Within ML-r2SCAN, the (001) surface of Mg13Mn17O48 (space group P-1) is found to have a surface energy per unit area of 1.09 J m-2.
the Sc$_2$Hf$_3$N$_4$ (10$\bar{1}$3) surface (space group P$\bar{3}$m1) was studied in ML-PBEsol, where its surface energy per unit area equals 1.83 J m-2.
Within ML-r2SCAN, the Ca$_2$SnGeS$_4$ (1 0 $\bar{1}$) surface (space group Cm) is found to have a surface energy per unit area of 0.36 J m-2.
Within ML-r2SCAN, the NaCaAs (2 1 0) surface (space group Pnma) is found to have a surface energy per unit area of 0.65 J m-2.
the Al$_2$AsP (1 2 0) surface (space group Pmc2$_1$) was studied in ML-r2SCAN, where its surface energy per unit area equals 0.84 J m-2.
the SrCdHf$_2$O$_6$ (1 1 2) surface (space group P4$_2$/nmc) was studied in ML-r2SCAN, where its surface energy per unit area equals 1.47 J m-2.
the Mg$_8$Hg$_3$BeS$_{12}$ (0 1 0) surface (space group P1) was studied in ML-r2SCAN+rVV10, where its surface energy per unit area equals 0.61 J m-2.
Within ML-r2SCAN+rVV10, the TlCu$_2$AsS$_4$ (1 1 0) surface (space group I$\bar{4}$2m) is found to have a surface energy per unit area of 0.39 J m-2.
the silver(I) nitrate (10$\bar{1}$4) surface (space group R$\bar{3}$c) was studied in ML-r2SCAN, where its surface energy per unit area equals 0.23 J m-2.
the LuMn$_4$In$_2$TcGe$_3$ (1 1 2) surface (space group I4/mcm) was studied in ML-r2SCAN, where its surface energy per unit area equals 1.18 J m-2.
The (100) surface of CsCuSiS3 (space group P21/c) was studied in ML-r2SCAN+rVV10, where its surface energy per unit area equals 0.20 J m-2.
the Cu$_2$Zn$_3$O$_4$ (1 0 $\bar{1}$) surface (space group Pc) was studied in ML-r2SCAN, where its surface energy per unit area equals 0.85 J m-2.
Within ML-r2SCAN, the LiPd$_2$Cu$_3$ (1 1 0) surface (space group Cmmm) is found to have a surface energy per unit area of 1.47 J m-2.
Within ML-r2SCAN, the (001) surface of Na2Ba3Sr3Ca2B6N12 (space group P-1) is found to have a surface energy per unit area of 0.90 J m-2.
The (211) surface of Fe3Pd24B5 (space group Pm-3m) was studied in ML-r2SCAN, where its surface energy per unit area equals 1.74 J m-2.
Within ML-PBEsol, the U$_2$Fe$_3$Si$_5$ (3 1 $\bar{2}$) surface (space group C2/c) is found to have a surface energy per unit area of 2.12 J m-2.
the Na$_2$LiVF$_5$ (1 0 0) surface (space group Ima2) was studied in ML-r2SCAN+U, where its surface energy per unit area equals 0.57 J m-2.
The (0001) surface of Ba6Mg2Bi (space group P-62m) was studied in ML-r2SCAN+rVV10, where its surface energy per unit area equals 0.44 J m-2.
Within ML-r2SCAN, the (20-3) surface of Y6Mn3Ni7La2 (space group C2/m) is found to have a surface energy per unit area of 1.20 J m-2.
the TiCoGaC (0 0 1) surface (space group P4/nmm) was studied in ML-r2SCAN, where its surface energy per unit area equals 1.50 J m-2.
the Ta$_6$Mo (0001) surface (space group R$\bar{3}$m) was studied in ML-r2SCAN, where its surface energy per unit area equals 2.92 J m-2.
the Cs$_2$PdF$_6$ (11$\bar{2}$0) surface (space group P6$_3$mc) was studied in ML-r2SCAN+U, where its surface energy per unit area equals 0.16 J m-2.
the HfTaWB$_2$ (1 1 1) surface (space group Amm2) was studied in ML-r2SCAN, where its surface energy per unit area equals 3.34 J m-2.
The (111) surface of ZrBi2 (space group Fd-3m) was studied in ML-r2SCAN, where its surface energy per unit area equals 0.41 J m-2.